Values estimated by a neural network for possibly hypothetical materials:

[ML-r²SCAN] CaRu2Y3 in #123: visible transmittance T_vis at a film thickness of 10 nm = 37.6 %
[ML-r²SCAN] LaIrVGa2 in P4/nmm: visible transmittance T_vis at a film thickness of 10 nm = 22.8 %
[ML-r²SCAN+rVV10] NbPd2STe2 in #13: visible transmittance T_vis at a film thickness of 10 nm = 29.7 %
[ML-r²SCAN] SrAg2InSi in Imm2: visible transmittance T_vis at a film thickness of 10 nm = 24.4 %
[ML-r²SCAN] GeLaMnPt2 in #129: visible transmittance T_vis at a film thickness of 10 nm = 32.4 %
[ML-r²SCAN] CuPtTiZn in #119: visible transmittance T_vis at a film thickness of 10 nm = 23.2 %
[ML-r²SCAN] Cu3Sn8PtSe9O3 in P312: visible transmittance T_vis at a film thickness of 10 nm = 37.8 %
[ML-r²SCAN] Cd8Co2Cu4N9Ni in #123: visible transmittance T_vis at a film thickness of 10 nm = 49.4 %
[ML-r²SCAN] La6GeAs2Te3 in C2/m: visible transmittance T_vis at a film thickness of 10 nm = 54.9 %
[ML-r²SCAN] Ir2LaNbSr in #119: visible transmittance T_vis at a film thickness of 10 nm = 27.8 %
[ML-r²SCAN] Au3LaZn2 in #65: visible transmittance T_vis at a film thickness of 10 nm = 33.0 %
[ML-r²SCAN] Ca3In2Ni4 in #12: visible transmittance T_vis at a film thickness of 10 nm = 33.9 %
[ML-r²SCAN] As2NiV in #139: visible transmittance T_vis at a film thickness of 10 nm = 19.8 %
[ML-r²SCAN] Ti2Nb8Mo in P-4c2: visible transmittance T_vis at a film thickness of 10 nm = 21.0 %
[ML-r²SCAN] In5CoZn4 in P4/mmm: visible transmittance T_vis at a film thickness of 10 nm = 14.2 %
[ML-r²SCAN] Cu3GeY2 in #194: visible transmittance T_vis at a film thickness of 10 nm = 25.8 %